Machine-learning estimates for real and hypothetical materials (not first-principles results).

Crystal & Symmetry & Theory & Result \\
\hline
orthorhombic Bi7 Cu12 Mg3 O8 & Imma & ML-r²SCAN & mean linear thermal expansion at 300 K 12.5 ppm/K \\
monoclinic O2 Pu1 Ta3 Te5 & C2/m & ML-r²SCAN+rVV10, quasi-harmonic to first order & mean linear thermal expansion at 300 K by r2SCAN 11.0 10⁻⁶/K \\